Surrogate-model predictions

Pm-3m ScRh3(111) on Fm-3m NiSi2(110) | estimated r2SCAN+rVV10 | work of interfacial separation 4.01 J m⁻²
tetragonal TaP(001) on rhombohedral Al₄C₃(0001) | estimated r2SCAN+rVV10 (remark: this method failed a lab check: work of separation) | work of interfacial separation 2.51 J m⁻²
tetragonal Y₂BiO₂(103) on cubic NbN(100) | estimated r2SCAN+rVV10 | work of interfacial separation 1.45 J m⁻²
P63/mmc NiSb(10-10) on P63/mmc VP(10-10) | estimated r2SCAN+rVV10 | work of interfacial separation 1.16 J m⁻²
rhombohedral KNdS₂(10-14) on hexagonal BeO(10-10) | estimated r2SCAN+rVV10 | work of interfacial separation 0.78 J m⁻²
body-centered tetragonal In(110) on monoclinic NbTe₂(20-1) | estimated r2SCAN+rVV10 | work of interfacial separation 0.61 J m⁻²
orthorhombic PdSi(011) on orthorhombic Ag₃PSe₄(110) | estimated r2SCAN+rVV10 (remark: this method failed a lab check: work of separation) | work of interfacial separation 1.14 J m⁻²
rhombohedral Ni₃Se₂(01-12) on hexagonal NbSi₂(10-10) | estimated r2SCAN+rVV10 | work of interfacial separation 2.05 J m⁻²
β-Mn-type Mo₃Al₂C(110) on cubic ZnSe(110) | estimated r2SCAN+rVV10 (remark: this method failed a lab check: work of separation) | work of interfacial separation 1.48 J m⁻²
trigonal Sc₂C(0001) on rutile IrO₂(100) | estimated r2SCAN+rVV10 | work of interfacial separation 5.73 J m⁻²
cubic YIr₂(111) on cubic LaMg₂(111) | estimated r2SCAN+rVV10 | work of interfacial separation 3.29 J m⁻²
tetragonal Fe₂B(211) on orthorhombic CoGe₂(110) | estimated r2SCAN+rVV10 | work of interfacial separation 3.41 J m⁻²